Machine-learning estimates, not calculations

Within ML-predicted HSE06 hybrid DFT, vacancy-assisted diffusion of substitutional In on C sites in SiC (#216) (3C, 1- charge state) is found to have a migration barrier of 6.12 eV.
Within surrogate HSE06 hybrid DFT, Te on Cd's site next to a vacancy of Cd in zinc-blende CdTe (F-43m) is found to have a binding energy Eb ((Te_Cd–V_Cd)^0 formed from Te_Cd^0 + V_Cd^0, energy released on pairing) of 0.22 eV.
Interstitial Co next to a Zr-on-Sn substitution (Co_i–Zr_Sn) in rutile SnO2 was studied in ML-estimated HSE06 hybrid DFT, where its binding energy Eb ((Zr_Sn–Co_i)^3+ formed from Zr_Sn^0 + Co_i^3+, energy released on pairing) equals 0.36 eV.
Within ML-predicted HSE06 hybrid DFT, an Y-on-Hf substitution next to an Ag-on-Hf substitution (Y_Hf–Ag_Hf) in monoclinic HfO2 (#14) (remark: shallow levels aren't counted) is found to have a (2-/-) charge transition level above the VBM of 1.25 eV.
Within ML-r2SCAN meta-GGA, Zn hopping between interstitial positions in ZrO2 (#137) (tetragonal, 2+ charge state) is found to have a migration barrier of 1.73 eV.
Within estimated HSE06 hybrid DFT, interstitial Li next to interstitial Cl (Li_i–Cl_i) in cubic diamond (C) (remark: shallow levels aren't counted) is found to have a (-/0) charge transition level below the CBM of 0.16 eV.
Interstitial Ni next to a Re-on-Ga substitution (Ni_i–Re_Ga) in GaAs was studied in estimated HSE06 hybrid DFT, where its binding energy Eb ((Re_Ga–Ni_i)^0 formed from Re_Ga^0 + Ni_i^0, energy released on pairing) equals 0.35 eV.
Within ML-estimated HSE06 hybrid DFT, B on Be's site next to interstitial Na in wurtzite BeO (P63mc) is found to have a binding energy Eb ((B_Be–Na_i)^3- formed from B_Be^4- + Na_i^+, energy released on pairing) of 4.13 eV.
In on Al's site next to P on Al's site in alpha-Al2O3 (R-3c) was studied in ML-HSE06 hybrid DFT, where its binding energy Eb ((In_Al–P_Al)^2- formed from In_Al^0 + P_Al^2-, energy released on pairing) equals 0.44 eV.
Interstitial O next to a native N interstitial (O_i–N_i) in GaN was studied in ML-HSE06 hybrid DFT (remark: shallow levels aren't counted), where its (0/+) charge transition level above the VBM equals 2.13 eV.
Interstitial Li next to a Ca-on-In substitution (Li_i–Ca_In) in bixbyite In2O3 (#206) was studied in ML-HSE06 hybrid DFT, where its binding energy Eb ((Ca_In–Li_i)^0 formed from Ca_In^- + Li_i^+, energy released on pairing) equals 0.56 eV.
Within ML-estimated HSE06 hybrid DFT, a F-on-Sb substitution next to a C-on-Ga substitution (F_Sb–C_Ga) in GaSb is found to have a binding energy Eb ((C_Ga–F_Sb)^- formed from C_Ga^+ + F_Sb^2-, energy released on pairing) of 1.32 eV.
Within ML-HSE06 hybrid DFT, C on P's site next to interstitial Li in zinc-blende InP (F-43m) is found to have a binding energy Eb ((C_P–Li_i)^0 formed from C_P^- + Li_i^+, energy released on pairing) of 0.41 eV.
Be on Mg's site next to Be on Mg's site in MgO (Fm-3m) was studied in ML-estimated HSE06 hybrid DFT (remark: shallow levels aren't counted), where its (2-/-) charge transition level above the VBM equals 6.07 eV.
Within ML-predicted HSE06 hybrid DFT, Sr on Hf's site next to W on Hf's site in HfZrO4 (Pc) (an ordered alloy) is found to have a binding energy Eb ((Sr_Hf–W_Hf)^6- formed from Sr_Hf^2- + W_Hf^4-, energy released on pairing) of -0.77 eV.
A P-on-O substitution next to a Na-on-Ga substitution (P_O–Na_Ga) in ZnGaInO4 (#10) (modeled as an ordered alloy) was studied in ML-HSE06 hybrid DFT (remark: shallow levels aren't counted), where its (-/+) charge transition level below the CBM equals 0.53 eV.
P on Si's site next to interstitial Cu in diamond cubic Si (Fd-3m) was studied in estimated HSE06 hybrid DFT (remark: shallow levels aren't counted), where its (+/2+) charge transition level above the VBM equals 0.53 eV.
Within surrogate HSE06 hybrid DFT, interstitial Ni next to a Ge-on-Ga substitution (Ni_i–Ge_Ga) in beta-Ga2O3 is found to have a binding energy Eb ((Ge_Ga–Ni_i)^2+ formed from Ge_Ga^+ + Ni_i^+, energy released on pairing) of -0.48 eV.
Co hopping between interstitial positions in GeO2 (#136) (rutile, 3+ charge state) was studied in ML-HSE06 hybrid DFT, where its migration barrier equals 2.06 eV.
Ca on W's site next to a vacancy of Se in 2H-WSe2 (P63/mmc) was studied in surrogate HSE06 hybrid DFT (remark: shallow levels aren't counted), where its (-/0) charge transition level above the VBM equals 0.66 eV.
Within ML-estimated HSE06 hybrid DFT, F on O's site next to interstitial Co in wurtzite ZnO (P63mc) is found to have a binding energy Eb ((F_O–Co_i)^2+ formed from F_O^+ + Co_i^+, energy released on pairing) of -0.55 eV.
Within estimated r2SCAN meta-GGA, Te hopping between interstitial positions in BAs (#216) (zinc-blende, 2- charge state) is found to have a migration barrier of 1.82 eV.
Within estimated HSE06 hybrid DFT, a Ca-on-Si substitution next to a Be-on-Si substitution (Ca_Si–Be_Si) in low quartz (SiO2) is found to have a binding energy Eb ((Be_Si–Ca_Si)^2+ formed from Be_Si^+ + Ca_Si^+, energy released on pairing) of 2.9 eV.
Sn migration by the interstitial mechanism in Si2N2O (Cmc21) (orthorhombic, charge 0) was studied in ML-predicted HSE06 hybrid DFT, where its migration barrier equals 0.86 eV.
A Fe-on-Zr substitution next to a C-on-O substitution (Fe_Zr–C_O) in ZrSiO4 (#141) was studied in ML-estimated HSE06 hybrid DFT, where its binding energy Eb ((C_O–Fe_Zr)^+ formed from C_O^2+ + Fe_Zr^-, energy released on pairing) equals 2.46 eV.
Cr hopping between interstitial positions in AlN (2+ charge state) was studied in ML-predicted r2SCAN meta-GGA, where its migration barrier equals 2.38 eV.
Within ML-HSE06 hybrid DFT, Y on Si's site next to a vacancy of Si in β-Si3N4 (P63/m) (remark: shallow levels aren't counted) is found to have a (4-/3-) charge transition level below the CBM of 2.1 eV.
An Y-on-Si substitution next to an Au-on-Ge substitution (Y_Si–Au_Ge) in zinc-blende Si0.5Ge0.5 (#216) (modeled as an ordered alloy) was studied in surrogate HSE06 hybrid DFT, where its binding energy Eb ((Au_Ge–Y_Si)^+ formed from Au_Ge^0 + Y_Si^+, energy released on pairing) equals 1.24 eV.
A Ni-on-Sc substitution next to a Ge-on-Sc substitution (Ni_Sc–Ge_Sc) in bixbyite Sc2O3 was studied in estimated HSE06 hybrid DFT, where its binding energy Eb (neutral defects, energy released on pairing) equals 3.58 eV.
Within ML-estimated HSE06 hybrid DFT, interstitial H next to a B-on-Hf substitution (H_i–B_Hf) in zircon-type HfSiO4 (remark: shallow levels aren't counted) is found to have a (2-/0) charge transition level above the VBM of 5.3 eV.